# Estimates from a network trained on simulations (not first-principles results)

Q: What does ML-r²SCAN+rVV10 with HSE06 band edges give for cubic LaP (100) deposited on cubic RbCl (100), fit 2?
A: The conduction-band offset (LaP minus RbCl) is -1.99 eV.

Q: What does ML-r²SCAN+rVV10 with HSE06 band edges give for rhombohedral KErS2 (0001) deposited on cubic AlP (111)A, fit 2 (remark: 4f levels left out)?
A: The conduction-band offset (KErS2 minus AlP) is 2.66 eV.

Task: estimate the ML-r²SCAN+rVV10 with HSE06 band edges result for orthorhombic Gd3NbO7 (010) deposited on tetragonal CuGaS2 (110), fit 2 (remark: 4f levels left out).
Answer: conduction-band offset (Gd3NbO7 minus CuGaS2) 0.30 eV

Q: What does ML-r²SCAN+rVV10 with HSE06 band edges give for trigonal SnS2 (0001) deposited on orthorhombic BaTiO3 (010)?
A: The conduction-band offset (SnS2 minus BaTiO3) is -1.57 eV.

Task: estimate the ML-r²SCAN+rVV10 with HSE06 band edges result for cubic ZnGa2O4 (110) deposited on hexagonal MoTe2 (0001), fit 2.
Answer: conduction-band offset (ZnGa2O4 minus MoTe2) 0.16 eV

Q: What does ML-r²SCAN+rVV10 with HSE06 band edges give for orthorhombic SnS (100) deposited on CsCl-type TlCl (110)?
A: The conduction-band offset (SnS minus TlCl) is 0.23 eV.

Task: estimate the ML-r²SCAN+rVV10 with HSE06 band edges result for cubic RbI (110) deposited on orthorhombic Ba2PdF6 (100).
Answer: conduction-band offset (RbI minus Ba2PdF6) 1.46 eV

Q: What does ML-r²SCAN+rVV10 with HSE06 band edges give for scheelite-type CaZnF4 (001) deposited on rhombohedral MgCN2 (01-12)?
A: The conduction-band offset (CaZnF4 minus MgCN2) is -1.07 eV.

Q: What does ML-r²SCAN+rVV10 with HSE06 band edges give for cubic PbS (100) deposited on rhombohedral TlBiS2 (10-14)?
A: The conduction-band offset (PbS minus TlBiS2) is 0.28 eV.

Q: What does ML-r²SCAN+rVV10 with HSE06 band edges give for hexagonal WS2 (0001) deposited on cubic CuI (111)A?
A: The conduction-band offset (WS2 minus CuI) is -1.43 eV.

Task: estimate the ML-r²SCAN+rVV10 with HSE06 band edges result for P63/mmc YCuO2(11-22) on R-3m SrZrN2(10-14).
Answer: conduction-band offset (YCuO2 minus SrZrN2) 1.77 eV

Task: estimate the ML-r²SCAN+rVV10 with HSE06 band edges result for layered antiperovskite Na4OI2 (001) deposited on trigonal SiO2 (01-11).
Answer: conduction-band offset (Na4OI2 minus SiO2) -0.08 eV

Task: estimate the ML-r²SCAN+rVV10 with HSE06 band edges result for F-43m InAs(111)A on C2/c Y2SiO5(20-1).
Answer: conduction-band offset (InAs minus Y2SiO5) -2.81 eV

Q: What does ML-r²SCAN+rVV10 with HSE06 band edges give for tetragonal ZrO2 (100) deposited on cubic BaSe (100), fit 2?
A: The conduction-band offset (ZrO2 minus BaSe) is 0.86 eV.

Q: What does ML-r²SCAN+rVV10 with HSE06 band edges give for monoclinic HfS3 (001) deposited on rhombohedral CaMgC2O6 (21-34)?
A: The conduction-band offset (HfS3 minus CaMgC2O6) is -4.00 eV.

Task: estimate the ML-r²SCAN+rVV10 with HSE06 band edges result for cubic CdS (100) deposited on rhombohedral NaTlO2 (10-14).
Answer: conduction-band offset (CdS minus NaTlO2) 0.89 eV

Q: What does ML-r²SCAN+rVV10 with HSE06 band edges give for tetragonal BiOCl (001) deposited on orthorhombic Sr2Nb2O7 (010)?
A: The conduction-band offset (BiOCl minus Sr2Nb2O7) is -1.48 eV.

Q: What does ML-r²SCAN+rVV10 with HSE06 band edges give for rhombohedral B (01-12) deposited on cubic PbTiO3 (110), fit 2?
A: The conduction-band offset (B minus PbTiO3) is 1.68 eV.

Q: What does ML-r²SCAN+rVV10 with HSE06 band edges give for trigonal MgAl2C2 (0001) deposited on rhombohedral LiRhO2 (0001)?
A: The conduction-band offset (MgAl2C2 minus LiRhO2) is 0.70 eV.

Q: What does ML-r²SCAN+rVV10 with HSE06 band edges give for orthorhombic InI (111) deposited on tetragonal Ba2ZnN2 (101), fit 3?
A: The conduction-band offset (InI minus Ba2ZnN2) is 0.14 eV.

Task: estimate the ML-r²SCAN+rVV10 with HSE06 band edges result for Cmcm MgTi2O5(001) on Cmcm Gd3NbO7(100), fit 2 (remark: 4f levels left out).
Answer: conduction-band offset (MgTi2O5 minus Gd3NbO7) -0.11 eV

Q: What does ML-r²SCAN+rVV10 with HSE06 band edges give for zinc-blende ZnTe (110) deposited on cubic ScAuSn (110)?
A: The conduction-band offset (ZnTe minus ScAuSn) is 0.58 eV.

Task: estimate the ML-r²SCAN+rVV10 with HSE06 band edges result for Imma Zn2SnO4(001) [spinel (100)] on R-3m Ba3V2O8(0001).
Answer: conduction-band offset (Zn2SnO4 minus Ba3V2O8) -1.50 eV

Q: What does ML-r²SCAN+rVV10 with HSE06 band edges give for monoclinic YTaO4 (001) deposited on cubic Ge (110)?
A: The conduction-band offset (YTaO4 minus Ge) is 0.60 eV.